## AlP0.9375Sb0.0625/AlAs0.625P0.375, coherently strained to (001)-oriented GaP
ML-HSE06 + SOC results
remark: this method failed a lab check
electron barrier from the first layer into the second: 0.11 eV